{"formula": "InAlAs (In content 81.25%)/In₀.₆₈₇₅Ga₀.₃₁₂₅As₀.₅₆₂₅P₀.₄₃₇₅ heterojunction, coherently strained to (001)-oriented GaAs", "xc": "ML-HSE06 with spin–orbit coupling", "remark": "this method failed a lab check", "valence-band edge of the first layer above that of the second layer [eV]": 0.19}
{"formula": "Hg0.0625Zn0.9375Se0.75Te0.25/In0.375Al0.625P on GaAs(001)", "xc": "ML-HSE06 with spin–orbit coupling", "remark": "this method failed a lab check", "valence-band edge of the first layer above that of the second layer [eV]": 0.40}
{"formula": "AlAs/GaAsP (P content 93.75%) heterojunction, coherently strained to (001)-oriented Al₀.₅₆₂₅Ga₀.₄₃₇₅P", "xc": "ML-HSE06 with spin–orbit coupling", "remark": "this method failed a lab check", "valence-band edge of the first layer above that of the second layer [eV]": 0.05}
{"formula": "InP0.0625Sb0.9375/InSb on In0.75Ga0.25Sb(001)", "xc": "ML-HSE06 with spin–orbit coupling", "remark": "this method failed a lab check", "valence-band edge of the first layer above that of the second layer [eV]": -0.05}